Learned estimates of DFT results for real and hypothetical materials.

[ML-r²SCAN+rVV10] I4/m Nb5Te4(100) on P-3m1 CaZn2P2(0001): d_min (film–substrate) = 2.7 Å